Output of a DFT surrogate (not simulated directly):

With ML-r²SCAN+rVV10, we obtain for the RuAl(110)/VSi2(11−21) interface (remark: this method failed a lab check) a contact angle of 60 degrees.

With ML-r²SCAN+rVV10, we obtain for Al3Sc(111) on Mo2C(110) (ζ-Fe2N structure) (remark: this method failed a lab check) a contact angle of 0 degrees.

With ML-r²SCAN+rVV10, we obtain for the Ga(010)/Pd2Si(0001) interface (remark: this method failed a lab check) a contact angle of 38 degrees.

Calculations on the TiAl(101)/LaGaO3(120) interface with ML-r²SCAN+rVV10 (remark: this method failed a lab check) yield a contact angle of 89 degrees.